Surrogate-model predictions for real and hypothetical materials

Formula	Symmetry	Functional	Hole mass (along c) [m_e]
InBiMoO6	P42nm	ML-r2SCAN+U	2.06
FeTl2Al3Cs2Cl16	Cm, monoclinic	ML-r2SCAN+rVV10	8.8
Pa3TlO8	Imm2, orthorhombic	ML-r2SCAN+rVV10	3.1
Mo4Pt5Ge5	I-4	ML-r2SCAN meta-GGA	1.96
Mg14FeBaO16	P2, monoclinic	ML-r2SCAN meta-GGA	14.1
Sb2OSe2	Cmc21	ML-r2SCAN+rVV10	0.48
In4Ra5Te4S7	Imm2, orthorhombic	ML-r2SCAN+rVV10	1.76
Sr8K2Te9	R-3m, rhombohedral	ML-r2SCAN+rVV10	1.70
CaAs2H14B2	Pbcn, orthorhombic	ML-r2SCAN+rVV10	2.87
Hg3Cd4ZnTe6Se2	P1, triclinic	ML-r2SCAN+rVV10	0.83
BaTlRbBr6	P312, trigonal	ML-r2SCAN+rVV10	10.3
BiKNa2	P63/mmc, hexagonal	ML-r2SCAN+rVV10	3.5
Ac2YGaIr2O12	P-31c	ML-r2SCAN meta-GGA	6.6
La2NiGaO6	R3	ML-r2SCAN+U	0.95
Er2O2SiN2	P-3m1, trigonal	ML-r2SCAN meta-GGA	2.65
Y3AsO6	Cmc21, orthorhombic	ML-r2SCAN meta-GGA	1.89